{"compound": "Cs₃P₂Cl₉", "space_group": "P3̄m1", "method": "ML-r²SCAN+rVV10", "remark": "without LO-TO splitting", "highest optical phonon frequency at Γ [1/cm]": 372}
{"compound": "HgW2Te4", "space_group": "R-3m", "method": "ML-r2SCAN", "remark": "without LO-TO splitting", "highest optical phonon frequency at Γ [1/cm]": 235}
{"compound": "tetragonal Sn(110)/monoclinic LaTaO₄(001) stack", "method": "ML-r²SCAN+rVV10 with HSE06 band edges", "remark": "this method failed a lab check", "Schottky barrier height for electrons [eV]": 1.25}
{"compound": "monolayer GaTe on Hf(0001)", "method": "ML-r²SCAN+rVV10", "work per unit area to rigidly separate the interface [J/m2]": 1.83}
{"compound": "NaSrAgGeS₄", "space_group": "C2/m", "system": "V_Ag center", "method": "ML-HSE06", "remark": "further charges may be stable", "trap level E_t − E_v (1-/0) [eV]": 0.17}
{"compound": "tetragonal SrWO₄(001)/orthorhombic ZrGeTe₄(010) heterostructure", "method": "ML-r²SCAN+rVV10 with HSE06 band edges", "hole barrier from SrWO₄ into ZrGeTe₄ [eV]": -3.47}
{"compound": "Sc₅GaGeRu", "space_group": "P6₃/mcm", "method": "ML-r2SCAN", "estimated energy gap [eV]": 0.00}
{"compound": "crystalline N electrode on HfO₂", "method": "ML-r2SCAN", "remark": "a learned potential made the glass", "unrelaxed W_ad [J/m2]": 1.85}
{"compound": "Cs2U3WO12", "space_group": "C2/m", "method": "ML-HSE06, on the structure from r²SCAN", "ion-clamped dielectric constant from the HSE06 hybrid functional": 4.08}
{"compound": "interface of In₀.₅Al₀.₅As₀.₉₃₇₅P₀.₀₆₂₅ with In₀.₂₅Al₀.₁₂₅Ga₀.₆₂₅As₀.₅Sb₀.₅ (substrate: Al₀.₁₂₅Ga₀.₈₇₅P(001))", "method": "ML-HSE06 with spin–orbit coupling", "remark": "this method failed a lab check", "hole barrier from In₀.₅Al₀.₅As₀.₉₃₇₅P₀.₀₆₂₅ into In₀.₂₅Al₀.₁₂₅Ga₀.₆₂₅As₀.₅Sb₀.₅ [eV]": -0.87}
{"compound": "molybdenum dinitride (100) surface", "space_group": "Fd3̄m", "system": "from the bulk band edges", "method": "ML-r2SCAN", "ionisation energy [eV]": 5.84}
{"compound": "ilmenite-structured ZnTiO₃(0001) with a CuAu(101) overlayer", "method": "ML-r²SCAN+rVV10 with HSE06 band edges", "Schottky barrier height for electrons [eV]": 2.28}
{"compound": "GePd₂SeF₅", "space_group": "Cm", "method": "ML-HSE06", "estimated energy gap [eV]": 1.17}
{"compound": "amorphous Ga53Sr47 oxynitride with 12% N", "method": "ML-r2SCAN", "remark": "a learned potential made the glass", "estimated band gap including tail states [eV]": 2.71}
{"compound": "CdGa₂SnSb₄", "space_group": "I4̄", "method": "ML-HSE06", "estimated energy gap [eV]": 0.36}
{"compound": "amorphous antimony-tellurium-selenium (30 at.% Sb, 31 at.% Te and 39 at.% Se)", "method": "ML-r²SCAN+rVV10", "remark": "a learned potential made the glass", "Young's modulus (Y) [GPa]": 20.1}